Values estimated by a neural network for possibly hypothetical materials (not calculations):

ML-DFT (r2SCAN) predicts that La₆GeN₄ [Cmcm] has an unscreened plasma frequency of 2.37 eV.